ML-r²SCAN predicts that NbVGa2O8 (space group #4) has an average linear thermal expansion coefficient at 300 K of 7 ×10⁻⁶ K⁻¹.

ML-r2SCAN+rVV10 predicts that InGa3P4 (space group P-43m) has an average linear thermal expansion coefficient at 300 K of 5 ×10⁻⁶ K⁻¹.